Learned estimates of DFT results (not simulated directly).

Mg2Ti2In2Ir3Au2 [P-3m1]
functional: ML-DFT (r2SCAN)
ε″(633 nm): 20

Sr2AuGa3In4 [P-4m2]
functional: ML-DFT (r2SCAN)
interband ε2 at 0.75 eV: 32

CsCd(CO3)F [P-6c2]
functional: ML-DFT (r2SCAN)
largest piezoelectric shear constant d: 1.1 pC/N

Zr6SeS2 [P-31m]
functional: ML-DFT (r2SCAN)
second-order elastic constant C12: 93 GPa